Surrogate-model predictions

InGaZnO4 (P2/m), complex of Cd on the Ga site and an extra, interstitial Cr atom, an ordered alloy by ML-estimated HSE06 -> binding energy of the complex formed via Cd_Ga(0) + Cr_i(+3) → Cd_Ga–Cr_i(+3) 1.3 eV
GaN (P63mc), +3 state of Ru(i), wurtzite by ML-estimated HSE06 -> migration barrier 1.86 eV
monoclinic HfO2 (P21/c), single P atom replacing O paired with the F interstitial at nearest-neighbour distance by surrogate HSE06 (remark: shallow levels aren't counted) -> +6/+4 level relative to the VBM 1.2 eV
monoclinic ZrO2 (P21/c), nearest-neighbour pair of the In-on-Zr substitution and Fe at an interstitial site by ML-estimated HSE06 -> binding energy for E_F pinned at the conduction band's bottom 0.16 eV
Ga2O3 (C2/m), Mo(Ga) diffusing via V(Ga) carrying total charge 0, β-phase by ML-r2SCAN -> migration barrier 2.84 eV
sapphire (Al2O3), Ca_Al-Sn_Al complex by ML-estimated HSE06 (remark: shallow levels aren't counted) -> position of the +2/+1 level above the VBM 0.32 eV
4H-SiC, Pd_Si-V_Si pair by ML-estimated HSE06 (remark: shallow levels aren't counted) -> transition level above valence band (-3/-4) 3.1 eV
HfZrO4 (Pc), nearest-neighbor pair of a Zn atom occupying a Hf site and Al on the Zr site, an ordered alloy by ML-predicted HSE06 (remark: shallow levels aren't counted) -> -3/-5 ionization level above the VBM 5.54 eV
silicon, nearest-neighbour configuration of an interstitial Co atom and one P atom in place of a host Si atom by ML-estimated HSE06 -> binding energy, neutral complex from neutral partners 0.24 eV
tetragonal SrTiO3 (I4/mcm), Fe interstitial adjacent to a single Ta atom replacing Ti by surrogate HSE06 -> binding energy (positive if they attract) (Fermi level at mid-gap) -0.13 eV
zinc-blende GaAs, 0 state of the S_As–V_As complex by surrogate r2SCAN -> kinetic barrier to long-range diffusion 2.56 eV
zinc-blende GaSb, complex of Be substituting for Ga and Sr substituting for Ga by ML-estimated HSE06 (remark: shallow levels aren't counted) -> thermodynamic charge transition level (-1/-2) from the valence band 0.18 eV
wurtzite ZnO (P63mc), O vacancy with interstitial Mn as its nearest neighbour by ML-predicted HSE06 (remark: shallow levels aren't counted) -> ε(+1/0) above the valence band maximum 2.27 eV
SnO2 (P42/mnm), C migration by the interstitial mechanism, rutile, charge +2 by estimated r2SCAN -> migration barrier 1.17 eV
zinc-blende AlAs, beryllium at an aluminum site paired with a molybdenum atom occupying an aluminum site by ML-estimated HSE06 (remark: shallow levels aren't counted) -> transition level below conduction band (+1/0) 1.45 eV
wurtzite AlN, Ge on Al's site next to interstitial K by ML-estimated HSE06 (remark: shallow levels aren't counted) -> transition level above valence band (+2/0) 3.93 eV
alpha-quartz SiO2 (P3221), S at a site normally held by O paired with the O_Si substitutional defect at nearest-neighbour distance by estimated HSE06 -> equilibrium binding energy at the conduction band's bottom 2.49 eV
bixbyite In2O3 (Ia-3), N_O-Cr_i complex by surrogate HSE06 (remark: shallow levels aren't counted) -> ε(+2/+1) referenced to the valence band edge 1.78 eV
hexagonal La2O3, C atom occupying a La site next to the La vacancy by estimated HSE06 (remark: shallow levels aren't counted) -> -2/-4 level below the conduction band minimum 0.94 eV
orthorhombic YF3, N in interstitial configuration, q = +3 by ML-estimated r2SCAN -> hopping barrier for long-range diffusion 1.02 eV
bixbyite Y2O3, C on Y's site next to Si on Y's site by ML-predicted HSE06 -> binding energy (attraction positive) for C_Y(+2) + Si_Y(+1) → C_Y–Si_Y(+3) 1.2 eV